Q: What does ML-DFT-r2SCAN give for Ga2Pb2O7 (Pmc2_1, #26) (T = 300 K)?
A: The lattice thermal conductivity κ_pure of isotopically pure material is 2.80 W/m-K.

Q: What does ML-r²SCAN+rVV10 give for K3La3Bi2Sb2Se12 (C2/m, #12) (T = 300 K)?
A: The lattice thermal conductivity κ_pure of isotopically pure material is 0.93 W/m-K.

Task: estimate the ML-DFT-r2SCAN result for Ca16Zr15WO48 (P-1).
Answer: direction-averaged phonon thermal conductivity of the isotopically pure crystal at 300 K from the Boltzmann transport equation with r2SCAN 4.1 W/m-K

Q: What does ML-DFT-r2SCAN give for K2AuSb (Cmcm, #63) (temperature: 300)?
A: The direction-averaged phonon thermal conductivity of the isotopically pure crystal at 300 K from the Boltzmann transport equation with r2SCAN is 0.72 W/m-K.

Task: estimate the ML-DFT-r2SCAN result for Rb4AlCrH10 (P2_1, #4) (temperature: 300).
Answer: direction-averaged phonon thermal conductivity of the isotopically pure crystal at 300 K from the Boltzmann transport equation with r2SCAN 1.20 W/m-K

Q: What does ML-DFT-r2SCAN give for Mg3Pd(OH)6Cl2 (C2/m, #12) (T = 300 K)?
A: The lattice thermal conductivity κ_pure of isotopically pure material is 7.3 W/m-K.

Q: What does ML-r²SCAN+rVV10 give for Sc2Fe14Sn8S33 (P-42m, #111) (T = 300 K)?
A: The lattice thermal conductivity κ_pure of isotopically pure material is 2.41 W/m-K.

Task: estimate the ML-DFT-r2SCAN result for Li3Pd3Rh3S4O8 (P2_1/c, #14) (T = 300 K).
Answer: lattice thermal conductivity κ_pure of isotopically pure material 9.2 W/m-K

Task: estimate the ML-r²SCAN+rVV10 result for Al4CdAg2S10 (Pnnm, #58) (temperature: 300).
Answer: direction-averaged phonon thermal conductivity of the isotopically pure crystal at 300 K from the Boltzmann transport equation with r2SCAN 2.27 W/m-K

Task: estimate the ML-DFT-r2SCAN result for Ba5Nb4O15 (P-3c1) (at 300 K).
Answer: lattice thermal conductivity κ_pure of isotopically pure material 2.24 W/m-K

Task: estimate the ML-DFT-r2SCAN result for Ba2ScO3Cl (P4/nmm, #129) (temperature: 300).
Answer: direction-averaged phonon thermal conductivity of the isotopically pure crystal at 300 K from the Boltzmann transport equation with r2SCAN 3.23 W/m-K

Task: estimate the ML-DFT-r2SCAN result for AgBiS2 (Pna2_1, #33) (T = 300 K).
Answer: lattice thermal conductivity κ_pure of isotopically pure material 0.50 W/m-K

Q: What does ML-r²SCAN+rVV10 give for Mg3In3Sb2AsSe3 (Cm, #8) (T = 300 K)?
A: The lattice thermal conductivity κ_pure of isotopically pure material is 6.3 W/m-K.

Q: What does ML-DFT-r2SCAN give for H4IrO4 (I4/m, #87) (T = 300 K)?
A: The lattice thermal conductivity κ_pure of isotopically pure material is 9.5 W/m-K.

Task: estimate the ML-DFT-r2SCAN result for BiAuS3 (R3c, #161).
Answer: direction-averaged phonon thermal conductivity of the isotopically pure crystal at 300 K from the Boltzmann transport equation with r2SCAN 1.54 W/m-K

Task: estimate the ML-DFT-r2SCAN result for ZnBeSi2N4 (Pc, #7) (temperature: 300).
Answer: direction-averaged phonon thermal conductivity of the isotopically pure crystal at 300 K from the Boltzmann transport equation with r2SCAN 51 W/m-K